Learned estimates of DFT results for real and hypothetical materials.

crystal & space group & case & method & phonon thermal conductivity of the isotopically pure crystal [W/m-K] \\
\hline
Rb$_{3}$H$_{3}$P$_{2}$O$_{8}$ & C2/m, monoclinic & at T = 300 K & ML-DFT-r2SCAN & 0.8 \\
Ba3GdRhO6 & R-3c & at 300 K & ML-DFT-r2SCAN & 5 \\